- La4MgAg5 (space group P4/mmm, #123): ML-DFT-r2SCAN Debye sound velocity vD 1.61 km/s
- Y4NSe2S (space group P2/m, #10): ML-r2SCAN+rVV10 DOS at EF 0.318 per eV per atom